ML-r²SCAN gives the (110) face of RhPd6Ag (P4/mmm, tetragonal) a work function of 4.79 eV.
an ML model of a dielectric-dependent hybrid with spin–orbit coupling gives the interface of KTaxNb1−xO3 (x = 0.5) with Ba0.5Ca0.5Zr0.25Hf0.75O3, coherently strained to (001)-oriented Ba0.5Pb0.5Zr0.5Ge0.5O3 (remark: this method failed a lab check) a conduction band lineup (Ba0.5Ca0.5Zr0.25Hf0.75O3 measured from KTa0.5Nb0.5O3) of 2.26 eV.